Approximate values from a learned model for materials that may not exist (not calculations).

When Sc4PdCu2Zn (R-3m) is calculated with ML-r2SCAN meta-GGA, the longitudinal speed of sound is 5.24 km s⁻¹.
We ran ML-r2SCAN meta-GGA on V₄B₁₁ (P6/mmm) and found that its longitudinal speed of sound is 10.50 km s⁻¹.
When La₂AgZn₄Ge₃ (P-4m2) is calculated with ML-r2SCAN meta-GGA, the longitudinal speed of sound is 4.35 km s⁻¹.
We ran ML-r2SCAN meta-GGA on Ba₈Si₃Pd₁₂Au₂ (Fmm2) and found that its longitudinal speed of sound is 3.33 km s⁻¹.
When YNi2Au3 (Imm2) is calculated with ML-r2SCAN meta-GGA, the longitudinal speed of sound is 3.97 km s⁻¹.
When PRhSiGa (I-4m2) is calculated with ML-r2SCAN meta-GGA, the longitudinal speed of sound is 5.88 km s⁻¹.
We ran ML-r2SCAN meta-GGA on ScRuGe (P-62m) and found that its longitudinal speed of sound is 6.22 km s⁻¹.
We ran ML-r2SCAN meta-GGA on Sr₂FeB₆ (C2/c) and found that its longitudinal speed of sound is 7.28 km s⁻¹.
We ran ML-r2SCAN meta-GGA on Sr2YMg9 (R-3m) and found that its longitudinal speed of sound is 4.96 km s⁻¹.
We ran ML-r2SCAN+rVV10 on In3TeAsSe3 (P21) and found that its longitudinal speed of sound is 2.74 km s⁻¹.
We ran ML-r2SCAN meta-GGA on Pt2BiTe3 (C2/m) and found that its longitudinal speed of sound is 2.76 km s⁻¹.
When AuCrS₂ (R-3m) is calculated with ML-r2SCAN+rVV10, the longitudinal speed of sound is 4.53 km s⁻¹.
When TiMo₂PdP₄ (P-3m1) is calculated with ML-r2SCAN meta-GGA, the longitudinal speed of sound is 6.78 km s⁻¹.
When Ti₅Sn₃P (P6₃/mcm) is calculated with ML-r2SCAN meta-GGA, the longitudinal speed of sound is 5.95 km s⁻¹.
We ran ML-r2SCAN meta-GGA on BiYPd₂ (P4/mmm) and found that its longitudinal speed of sound is 3.62 km s⁻¹.
When Ba₂RhZn (R3m) is calculated with ML-r2SCAN+rVV10, the longitudinal speed of sound is 2.27 km s⁻¹.